1. YNi5/SiGe (001) metal-semiconductor junction: ML-r²SCAN interface energy -0.68 J/m²
2. TiIr3/ZnS (110) metal-semiconductor junction: ML-r²SCAN interface energy 1.08 J/m²
3. Rh2P/4H-SiC (000-1) metal-semiconductor junction: ML-r²SCAN interface energy 1.47 J/m²
4. VRh/Ga2AsP (110) metal-semiconductor junction: ML-r²SCAN interface energy 0.34 J/m²
5. Yb3Ge5/GaSb (110) metal-semiconductor junction: ML-r²SCAN interface energy 0.25 J/m²
6. CuS/GaN (10-10) metal-semiconductor junction: ML-r²SCAN interface energy 1.54 J/m²
7. LaPt2/GaSb (001) metal-semiconductor junction: ML-r²SCAN interface energy 0.09 J/m²
8. Lu/Si (001) metal-semiconductor junction, with segregated Te: ML-r²SCAN interface energy -1.64 J/m²
9. Au3Cu on AlGaN2(10-10): ML-r²SCAN interface energy 1.71 J/m²
10. Sb/CdZnTe2 (110) metal-semiconductor junction: ML-r²SCAN interface energy 0.54 J/m²
11. SrGe/InAlAs2 (001) metal-semiconductor junction: ML-r²SCAN interface energy -0.41 J/m²
12. TiFe/β-Ga2O3 (-201) metal-semiconductor junction: ML-r²SCAN interface energy -1.97 J/m²
13. AuSb2/GaN (000-1) metal-semiconductor junction: ML-r²SCAN interface energy 1.47 J/m²
14. Ba/CdZnTe2 (001) metal-semiconductor junction: ML-r²SCAN interface energy -3.92 J/m²
15. Co2P/InAlAs2 (110) metal-semiconductor junction: ML-r²SCAN interface energy 1.27 J/m²
16. Rh2Sn/6H-SiC (000-1) metal-semiconductor junction: ML-r²SCAN interface energy 0.70 J/m²
17. TaIr/AlGaAs2 (110) metal-semiconductor junction: ML-r²SCAN interface energy 1.15 J/m²
18. TiIr/3C-SiC (001) metal-semiconductor junction: ML-r²SCAN interface energy 1.16 J/m²
19. Co/CdSe (10-10) metal-semiconductor junction: ML-r²SCAN interface energy 1.93 J/m²
20. Ti3SiC2/diamond (111) metal-semiconductor junction: ML-r²SCAN interface energy 0.71 J/m²
21. Fe3Si on β-Ga2O3(100): ML-r²SCAN interface energy 2.34 J/m²
22. Sm on GaSb(001): ML-r²SCAN interface energy -2.93 J/m²
23. Ni2In on β-Ga2O3(001): ML-r²SCAN interface energy 1.01 J/m²
24. SrVO3 on Ga2AsSb(001): ML-r²SCAN interface energy -0.30 J/m²
25. ScNi/Si (110) metal-semiconductor junction: ML-r²SCAN interface energy -0.59 J/m²
26. TiCu/diamond (001) metal-semiconductor junction: ML-r²SCAN interface energy 2.46 J/m²
27. ZrAg/c-BN (110) metal-semiconductor junction: ML-r²SCAN interface energy 2.66 J/m²
28. Hf2Ni/AlGaN2 (000-1) metal-semiconductor junction: ML-r²SCAN interface energy -1.43 J/m²
29. NbPtSi/InGaP2 (001) metal-semiconductor junction: ML-r²SCAN interface energy 1.02 J/m²
30. CaAg/Si (110) metal-semiconductor junction, with segregated Ga: ML-r²SCAN interface energy 0.16 J/m²
31. YGe/CdTe (110) metal-semiconductor junction: ML-r²SCAN interface energy -0.23 J/m²
32. GdSi/c-BN (001) metal-semiconductor junction: ML-r²SCAN interface energy 3.20 J/m²